# Output of a DFT surrogate for possibly hypothetical materials (not first-principles results)

Calculations on intermetallic MnRh3Pt12 in P4/mmm, #123 with ML-r²SCAN yield a Poisson's coefficient ν of 0.346.

Calculations on the copper tin antimonide Cu3Sn3Sb4 in P-1, #2 with ML-r2SCAN+rVV10 yield a Poisson's coefficient ν of 0.314.

Calculations on the thallium platinum oxide TlPt2O6 in P2_1/c, #14 with ML-r²SCAN yield a Poisson's coefficient ν of 0.312.

With ML-r²SCAN, we obtain for intermetallic Ag6PdGa in P1, #1 a Poisson's coefficient ν of 0.387.